Machine-learning estimates, not calculations

Calculations on cubic LaSe (100) deposited on orthorhombic Ba2In2O5 (100) with ML-estimated r2SCAN+rVV10 (remark: this method failed a lab check: work of separation) yield a work of separation of 3.03 J/m2.
Calculations on cubic MgSe (100) deposited on orthorhombic Na3AgO2 (001) with ML-estimated r2SCAN+rVV10 yield a work of separation of 0.47 J/m2.
With ML-estimated r2SCAN+rVV10, we obtain for cubic Cu (111) deposited on rhombohedral RbErO2 (10-14) (remark: this method failed a lab check: work of separation) a work of separation of 0.82 J/m2.
Calculations on tetragonal Co2B (101) deposited on rhombohedral RbSmS2 (10-14) with ML-estimated r2SCAN+rVV10 (remark: this method failed a lab check: work of separation) yield a work of separation of 1.35 J/m2.